Machine-learning estimates, not calculations

beta-Ga2O3 in #12, Hf_Ga-Mo_Ga associate / surrogate hybrid DFT (HSE06) (remark: shallow levels aren't counted) / transition level ε(3+/2+) measured from the VBM 1.69 eV
monoclinic HfO2 in P21/c, Ni on Hf's site next to Ta on Hf's site / ML-predicted hybrid DFT (HSE06) / pairing energy (Ni_Hf× + Ta_Hf• -> (Ni_Hf-Ta_Hf)•, positive means attraction) 0.13 eV
magnesium oxide (MgO), As_O-F_O associate / ML-estimated hybrid DFT (HSE06) / pairing energy (As_O•• + F_O• -> (As_O-F_O)•••, positive means attraction) -0.42 eV
corundum (Al2O3), C_O-O_i associate / ML-predicted hybrid DFT (HSE06) / pairing energy (C_O′ + O_i′ -> (C_O-O_i)′′, positive means attraction) 1.51 eV
hexagonal La2O3 in #164, Cd_La-N_O associate / estimated hybrid DFT (HSE06) / pairing energy (E_F at the CBM, positive means attraction) -0.22 eV
4H-SiC, Nb_Si-Cr_i associate / ML-predicted hybrid DFT (HSE06) / pairing energy (Nb_Si• + Cr_i• -> (Nb_Si-Cr_i)••, positive means attraction) 0.33 eV
Si, complex formed by the N interstitial and the vanadium interstitial / ML-estimated hybrid DFT (HSE06) / pairing energy (N_i× + vanadium_i• -> (N_i-vanadium_i)•, positive means attraction) 2.13 eV
bixbyite Sc2O3 in #206, Ge hopping between interstitial positions, +2 charge state / ML-DFT (r2SCAN) / migration barrier 1.54 eV
ZnS in F-43m, Si migration by the interstitial mechanism, zinc-blende, charge 0 / ML-predicted hybrid DFT (HSE06) / migration barrier 0.82 eV
GaSb in F-43m, Ca migration by the interstitial mechanism, zinc-blende, charge +2 / surrogate hybrid DFT (HSE06) / migration barrier 1.24 eV
gallium arsenide (GaAs), B_Ga-Be_i associate / estimated hybrid DFT (HSE06) / pairing energy (B_Ga× + Be_i× -> (B_Ga-Be_i)×, positive means attraction) 0.67 eV
indium gallium zinc oxide (InGaZnO4) in #10, Ti_Ga-Va_In associate, ordered alloy structure / estimated hybrid DFT (HSE06) (remark: shallow levels aren't counted) / transition level ε(-/2-) measured down from the CBM 1.79 eV
α-quartz GeO2 in #152, Mg_Ge-W_Ge associate / ML-hybrid DFT (HSE06) (remark: shallow levels aren't counted) / transition level ε(-/2-) measured from the VBM 4.96 eV
2H-MoS2 in P63/mmc, Ge on Mo's site next to P on S's site / ML-estimated hybrid DFT (HSE06) (remark: shallow levels aren't counted) / transition level ε(-/2-) measured from the VBM 0.86 eV
rocksalt TaC in #225, Ni–vacancy pair moving on the Ta sublattice / ML-DFT (r2SCAN) / migration barrier 4.08 eV
indium phosphide (InP), Be_In-P_i associate / ML-predicted hybrid DFT (HSE06) / pairing energy (Be_In′ + P_i• -> (Be_In-P_i)×, positive means attraction) 1.12 eV
CuAu-I ordered InGaAs2 in P-4m2, F on As's site next to a vacancy of Ga, an ordered alloy / surrogate hybrid DFT (HSE06) / pairing energy (neutral defects, positive means attraction) 3.09 eV
cubic Y2O3, Li_Y-Sn_Y associate / surrogate hybrid DFT (HSE06) / pairing energy (Li_Y′ + Sn_Y• -> (Li_Y-Sn_Y)×, positive means attraction) 0.69 eV
2H-WSe2, Se_W-Li_i associate / estimated hybrid DFT (HSE06) (remark: shallow levels aren't counted) / transition level ε(+/0) measured from the VBM 0.53 eV
hafnium zirconium oxide (HfZrO4) in #7, Be_Hf-Sr_Hf associate, ordered alloy structure / ML-predicted hybrid DFT (HSE06) (remark: shallow levels aren't counted) / transition level ε(0/-) measured from the VBM 1.35 eV
orthorhombic YF3 in #62, Ta hopping between interstitial positions, +2 charge state / ML-estimated DFT (r2SCAN) / migration barrier 1.71 eV
zinc oxide (ZnO), Ti hopping between interstitial positions, +2 charge state / surrogate DFT (r2SCAN) / migration barrier 1.13 eV
2H-WS2, Al_W-Ta_W associate / surrogate hybrid DFT (HSE06) / pairing energy (neutral defects, positive means attraction) -0.21 eV
gallium nitride (GaN), Ga_N-Mn_Ga associate / surrogate hybrid DFT (HSE06) (remark: shallow levels aren't counted) / transition level ε(4+/3+) measured from the VBM 0.36 eV